Neural-network predictions (not simulated directly):

We ran ML-DFT-r2SCAN on a-W85Hf9B6 (remark: a learned potential made the glass) and found that its ρ is 16.6 g/cm³.